the (001) SrSnP surface in #129 was studied in ML-r2SCAN+rVV10, where its work function φ equals 3.4 eV. Within ML-r2SCAN, a neutral Ca vacancy in NdCaO3 in R-3c (Ca-rich) is found to have a formation energy E_f of 8.6 eV. magnetoplumbite-type strontium hexagallate was studied in ML-HSE06, where its electronic contribution to the dielectric constant equals 3.7. Within ML-r2SCAN with HSE06 band edges, MoB in contact with 4H-SiC(0001) (remark: this method failed a lab check) is found to have a barrier height ΦBn of 1.3 eV. a-Ga31Ge26Si29Te14 was studied in ML-HSE06 (remark: a learned potential made the glass), where its predicted electronic band gap ignoring tail states equals 1.7 eV. Pd3Ta/a-HfO2 was studied in ML-r2SCAN (remark: a learned potential made the glass; this method failed a lab check), where its effective work function of the metal on the dielectric equals 4.3 eV. Within ML-r2SCAN, the (111) NbV2Mo3 surface in #123 is found to have a γ_surf of 3.0 J/m². Within ML-r2SCAN, the (100) surface of LuIn28Fe3O48 in I-43m is found to have a γ_surf of 1.3 J/m². Within ML-r2SCAN with HSE06 band edges, the Mg_{La} defect in La2Te2O9 in #2 (at the defect's most favorable μ limit) (remark: further charges may be stable) is found to have an energy of defect formation with the Fermi level at the gap centre of 2.0 eV. the (100) pyrochlore mercury pyroantimonate surface was studied in ML-r2SCAN, where its VBM depth below vacuum equals 6.6 eV. Within ML-r2SCAN+rVV10 with HSE06 band edges, Al3Sc(111)/ZnO(10−10) is found to have a barrier height ΦBn of -0.3 eV. Within ML-HSE06, La2I3Cl3 in Cm is found to have a predicted band gap Eg of 3.9 eV. the AlAs/InGaAs (50% In) heterojunction grown on InP(001) was studied in ML-HSE06+SOC (remark: this method failed a lab check), where its conduction band offset of the second layer with respect to the first layer equals -0.6 eV. the Ge(110)/BaMg2As2(0001) heterointerface was studied in ML-r2SCAN+rVV10 with HSE06 band edges, where its valence band offset of the film with respect to the substrate equals 0.9 eV. Within ML-r2SCAN, Sc5As4S in #164 (remark: without LO-TO splitting) is found to have a top zone-centre optical mode of 305 1/cm. Within ML-r2SCAN+rVV10, a HfTe2 contact to single-layer HfS2 is found to have an unrelaxed work of separation W_sep of 0.2 J/m². Nb10Si6C in #162 was studied in ML-r2SCAN, where its ħω_p equals 3.3 eV. A (100) slab of nickel triphosphide (NiP3) in #204 was studied in ML-BEEF-vdW, on RPBE's structures, where its CH3 adsorption energy (BEEF-vdW) equals 0.4 eV. KPtOCl3 in #87 was studied in ML-r2SCANh, where its electronic contribution to the dielectric constant equals 3.7. BaMgAs2 in #164 was studied in ML-PBEsol+SOC, where its bulk resistivity at room temperature equals 56 uOhm cm. monolayer MoSe2 on NiSi2(111) was studied in ML-r2SCAN+rVV10, where its unrelaxed work of separation W_sep equals 0.4 J/m². AgTiVO5 in Pna21 was studied in ML-r2SCAN, where its predicted band gap Eg equals 2.0 eV. AlSi5B23 in #12 was studied in ML-r2SCAN+rVV10, where its compression modulus equals 169 GPa. Within ML-r2SCAN, the iridium–mercury anti-site defect pair in Ir9HgSn8Sb2 in #164 (charge: 0) is found to have an antisite pair formation energy (nearby sites) of 1.6 eV.